According to ML-HSE06+SOC, the In0.0625Al0.9375As0.5P0.5/AlAs0.8125P0.1875 interface on GaAs(110) (remark: this method failed a lab check) has a hole barrier from the first layer into the second of -0.07 eV.
At the ML-HSE06+SOC level, the In0.125Al0.875As0.6875P0.3125/GaAs interface on GaAs(001) (remark: this method failed a lab check) shows a hole barrier from the first layer into the second of -0.61 eV.
At the ML-HSE06+SOC level, the GaAs0.3125P0.6875/InAs interface on GaAs(001) (remark: this method failed a lab check) shows a hole barrier from the first layer into the second of -0.52 eV.
According to ML-HSE06+SOC, AlAs0.5Sb0.5/CdSe on In0.25Al0.75As(001) (remark: this method failed a lab check) has a hole barrier from the first layer into the second of 0.89 eV.